Estimated by a model fitted to DFT

film of Lu (0001) (P6₃/mmc) on Y₄C₅ (010) (Pbam) by ML-predicted r2SCAN+rVV10 -> work of separation W_sep 3.3 J m-2
film of CoPt (101) (P4/mmm) on ScSi (111) (Cmcm) by ML-predicted r2SCAN+rVV10 -> work of separation W_sep 3.29 J m-2
film of LuPd (110) (Pm-3m) on TiSb₂ (110) (I4/mcm) by ML-predicted r2SCAN+rVV10 -> work of separation W_sep 2.22 J m-2
film of Zr₉S₂ (001) (I4₁/amd) on AgTaF₆ (001) (P4₂/mcm) by ML-predicted r2SCAN+rVV10 (remark: this method failed a lab check: work of separation) -> work of separation W_sep 1.9 J m-2
film of TiGe₂ (001) (Fddd) on CaPtF₆ (01-12) (R-3) by ML-predicted r2SCAN+rVV10 (remark: this method failed a lab check: work of separation) -> work of separation W_sep 2.03 J m-2
R-3m GaGeTe(0001) on F-43m GaAs(111)A by ML-predicted r2SCAN+rVV10 -> work of separation W_sep 0.37 J m-2
film of Pd₄Se (100) (P-42₁c) on CaCN₂ (01-12) (R-3m) by ML-predicted r2SCAN+rVV10 (remark: this method failed a lab check: work of separation) -> work of separation W_sep 1.13 J m-2
film of Cu₃Sn (001) (Pmmn) on PtSn (10-10) (P6₃/mmc) by ML-predicted r2SCAN+rVV10 -> work of separation W_sep 2.24 J m-2
film of SrAg₅ (10-10) (P6/mmm) on Ca₂PI (0001) (R-3m) by ML-predicted r2SCAN+rVV10 (remark: this method failed a lab check: work of separation) -> work of separation W_sep 0.38 J m-2
Pmmn Cu3Al(100) on Fd-3m LuIr2(111) by ML-predicted r2SCAN+rVV10 -> work of separation W_sep 4.04 J m-2
film of Pd₇Se₂ (10-1) (P2₁/c) on CoAsS (010) (Pca2₁) by ML-predicted r2SCAN+rVV10 (remark: this method failed a lab check: work of separation) -> work of separation W_sep 1.9 J m-2
film of Hf₂Si (211) (I4/mcm) on Dy (0001) (P6₃/mmc) by ML-predicted r2SCAN+rVV10 -> work of separation W_sep 2.74 J m-2
Be (0001)/MgF₂ (110) by ML-predicted r2SCAN+rVV10 (remark: this method failed a lab check: a work of adhesion's change between two substrates) -> work of separation W_sep 0.48 J m-2
film of Zn (10-10) (P6₃/mmc) on Nb₃Au (100) (Pm-3n) by ML-predicted r2SCAN+rVV10 -> work of separation W_sep 3.2 J m-2
Al (001)/Pb-ended PbTiO₃ (100) by ML-predicted r2SCAN+rVV10 (remark: this method failed a lab check: a work of adhesion's change between two substrates) -> work of separation W_sep 0.68 J m-2
film of KLaTe₂ (10-14) (R-3m) on SiC₂N₄ (100) (Pn-3m) by ML-predicted r2SCAN+rVV10 -> work of separation W_sep 0.52 J m-2
film of ScSe (100) (Fm-3m) on NbP (001) (I4₁md) by ML-predicted r2SCAN+rVV10 -> work of separation W_sep 2.06 J m-2
film of LiTl (110) (Pm-3m) on HfZrO₄ (001) (P2₁) [ferroelectric hafnia (100)] by ML-predicted r2SCAN+rVV10 (remark: this method failed a lab check: work of separation) -> work of separation W_sep 1.04 J m-2
P63/mmc Pt2B(0001) on F-43m GaSb(110) by ML-predicted r2SCAN+rVV10 (remark: this method failed a lab check: work of separation) -> work of separation W_sep 2.07 J m-2
film of Ti₉Se₂ (010) (Pbam) on YAg (110) (Pm-3m) by ML-predicted r2SCAN+rVV10 -> work of separation W_sep 1.98 J m-2
Fd-3m Si(100) on Cmcm La3TaO7(100) by ML-predicted r2SCAN+rVV10 -> work of separation W_sep 1.43 J m-2
film of Pd₃Sn (100) (Pm-3m) on MnPt (101) (P4/mmm) by ML-predicted r2SCAN+rVV10 -> work of separation W_sep 3.5 J m-2
film of K (110) (Im-3m) on RbAlF₄ (001) (P4/mbm) by ML-predicted r2SCAN+rVV10 (remark: this method failed a lab check: work of separation) -> work of separation W_sep 0.27 J m-2
film of NbAu₂ (11-20) (P6/mmm) on BaNb₇O₉ (001) (P4/mmm) by ML-predicted r2SCAN+rVV10 -> work of separation W_sep 1.76 J m-2